| crystal | symmetry | system | theory | remark | result |
|---|---|---|---|---|---|
| Na3CdI2Cl11 | C2/c | - | ML-r²SCAN+rVV10 | - | formation energy -1.16 eV per atom |
| amorphous In27Se73 | - | - | ML-r²SCAN+rVV10 | a learned potential made the glass | formation energy E_f -0.35 eV per atom |
| Lu(10-10) on top of La2Hf2O7(110) | - | - | ML-r²SCAN+rVV10 with HSE06 band edges | this method failed a lab check | n-type barrier height 1.45 eV |
| ThGe(100)/Ta4AlC3(0001) junction | - | - | ML-r²SCAN+rVV10 | this method failed a lab check | separation work 3.09 J/m^2 |
| NiGa2Te3 | C2/m | - | ML-r2SCAN | - | modulus of rigidity 13.1 GPa |
| ZnAs(100)/HfO2(001) [Pbca] junction | - | - | ML-r²SCAN+rVV10 | this method failed a lab check | separation work 0.84 J/m^2 |
| a-La0.6Ga0.23P0.17Ox | - | - | ML-r²SCAN+rVV10 | a learned potential made the glass | formation energy E_f -3.23 eV per atom |
| CaBi2O4 | C2/c | La on Bi's site | ML-DD-RSH-CAM | further charges may be stable | (0/+1) level relative to the valence band maximum 1.25 eV |
| Sn4Te3 | R-3m | Sn migration by the interstitial mechanism, path: the easiest | ML-r²SCAN+rVV10 on a learned potential's paths | - | migration barrier 0.35 eV |
| triclinic C12H14IN6O2S | No. 2 | - | ML-r²SCAN+rVV10 | - | hole mass 8.8 mₑ |
| Ag2In2SSe3 | C2 | In vacancy, in the growth that favours it most | ML-r²SCAN+rVV10 with HSE06 band edges | further charges may be stable | formation energy ΔE_f with the Fermi level at the center of the bandgap 2.35 eV |
| Ca(001)/LaB6(111) interface | - | - | ML-r²SCAN+rVV10 | this method failed a lab check | ideal work of separation (W_sep) 1.38 J/m^2 |
| YLa4Al5 | P4/mmm | neutral Y vacancy, Y-rich | ML-r2SCAN | - | formation energy 1.82 eV |
| monoclinic As4Ba2In2Sr | No. 12 | - | ML-r²SCAN+rVV10 | without LO-TO splitting | highest phonon wavenumber at q = 0 (without LO–TO splitting) 215 cm⁻¹ |
| tetragonal CrLi2S4V | No. 119 | - | ML-r²SCAN+U | - | estimated energy band gap 0.32 eV |
| Ru(0001) on B-ended AlB2(0001) (aluminium diboride structure) | - | - | ML-r²SCAN+rVV10 | this method failed a lab check | ideal work of separation (W_sep) 4.66 J/m^2 |
| cubic CaGaPd2 | No. 225 | - | ML-r2SCAN | without LO-TO splitting | highest phonon wavenumber at q = 0 (without LO–TO splitting) 214 cm⁻¹ |
| hexagonal ordered Cs1.75Rb0.5Li0.75Sb | No. 186 | - | ML-r2SCAN | - | r2SCAN-calculated ε_inf 5.64 |
| tetragonal Ni2RhSb | No. 123 | - | ML-r2SCAN | - | bulk modulus K 199 GPa |
| two-layer TaCoTe3 | - | - | ML-r²SCAN+rVV10 | this method failed a lab check | interfacial work of separation 0.339 J/m^2 |
| single-layer WSSe (Se side down) supported on HfTe2 | - | - | ML-r²SCAN+rVV10 | - | unrelaxed work of separation W_sep 0.27 J/m^2 |
| PbPt2Cr3 | P-3m1 | - | ML-r²SCAN+rVV10 | - | bulk modulus K 115 GPa |
| TaIr3(110) on top of SrO(100) | - | - | ML-r²SCAN+rVV10 with HSE06 band edges | this method failed a lab check | n-type barrier height 1.07 eV |
| crystalline HfNbC2 on amorphous Al2O3 | - | - | ML-r2SCAN | a learned potential made the glass | unrelaxed work of separation 1.37 J/m^2 |